ML-HSE06 predicts that CuAl2O4 (P4122) has an estimated E_gap of 3.70 eV.